Estimated by a model fitted to DFT

Re interstitial in the +1 charge state in 4H-SiC was studied in estimated r2SCAN, where its migration barrier equals 3.02 eV.
The Ni interstitial carrying total charge +1 in InP in F-43m (zinc-blende) was studied in ML-estimated r2SCAN, where its migration barrier equals 0.52 eV.
The -2 state of vacancy-mediated Re_Ge (V_Ge partner) in Ge (diamond-cubic) was studied in ML-r2SCAN, where its activation energy for migration equals 1.54 eV.
Br(i)^+1 in BeO in P63mc (wurtzite) was studied in ML-estimated r2SCAN, where its diffusion barrier equals 1.67 eV.
Within ML-estimated r2SCAN, the -1 state of the As interstitial in zinc-blende ZnS is found to have an activation energy for migration of 0.81 eV.
Within ML-predicted r2SCAN, Ru interstitial in the +2 charge state in Y3Al5O12 in Ia-3d (garnet) is found to have a diffusion barrier of 1.43 eV.
Within ML-estimated HSE06, Hf_i in the 0 charge state in monoclinic ZrO2 is found to have an energy barrier for diffusion (excluding formation) of 2.39 eV.
Within ML-r2SCAN, C on O moving with a neighbouring V_O in charge state +2 in GeO2 in P42/mnm (rutile) is found to have a migration enthalpy of 2.57 eV.